Machine-learning estimates, not calculations

- monoclinic HfO₂ (P2₁/c), Mg–Na defect pair (Mg_Hf–Naᵢ): ML-predicted HSE pairing energy for Mg_Hf⁻² + Naᵢ⁺¹ → (Mg_Hf–Naᵢ)⁻¹ (energy released on pairing) 1.23 eV
- zincblende InP, Fe–Cl defect pair (Fe_In–Clᵢ): ML-predicted HSE (remark: shallow levels aren't counted) (0/+1) donor level above the valence band 0.22 eV
- monoclinic ZrO₂ (P2₁/c), Ge–W defect pair (Ge_Zr–W_Zr): ML-predicted HSE pairing energy for neutral pair from neutral constituents (energy released on pairing) 0.2 eV
- zircon-type HfSiO₄, Cd–Zr defect pair (Cd_Si–Zr_Hf): surrogate HSE (remark: shallow levels aren't counted) (+1/+2) double donor level above the valence band 0.07 eV
- zincblende GaAs (F4̄3m), P–Sn defect pair (P_As–Sn_Ga): ML-HSE pairing energy for P_As⁰ + Sn_Ga⁺¹ → (P_As–Sn_Ga)⁺¹ (energy released on pairing) 0.01 eV
- TiN (Fm-3m), Mn migration by the vacancy mechanism, rock-salt, on N's site, paired with a vacancy of N: ML-r²SCAN migration barrier 3.64 eV
- beta-Ga₂O₃ (C2/m), Cu–Ge defect pair (Cu_Ga–Ge_Ga): estimated HSE (remark: shallow levels aren't counted) (+1/+2) double donor level above the valence band 0.25 eV
- fluorite CaF₂, In–Li defect pair (In_Ca–Li_Ca): estimated HSE (remark: shallow levels aren't counted) (-2/0) transition level above the valence band 8.08 eV
- Si2N2O (Cmc21), vacancy of O next to interstitial Cr: surrogate HSE (remark: shallow levels aren't counted) (0/+1) donor level below the conduction band 3.49 eV
- β-Si₃N₄, Ag–Re defect pair (Ag_Si–Re_Si): ML-HSE pairing energy for Fermi level at the valence band maximum (energy released on pairing) 0.54 eV
- B1 MgO, Ge–Y defect pair (Ge_Mg–Y_Mg): estimated HSE pairing energy for Ge_Mg⁻² + Y_Mg⁺¹ → (Ge_Mg–Y_Mg)⁻¹ (energy released on pairing) 1.32 eV
- corundum Al₂O₃ (R3̄c), interstitial Fe (Feᵢ) diffusion, 1+ charge state: estimated r²SCAN migration barrier 2.7 eV